Estimated by a model fitted to DFT

film of HgIn(10-14) on Cu(111) by ML-predicted r2SCAN+rVV10 -> ideal work of separation (W_sep) 2 J/m²
film of MoP2(010) on Co2MnSn(110) by ML-predicted r2SCAN+rVV10 -> ideal work of separation (W_sep) 2.4 J/m²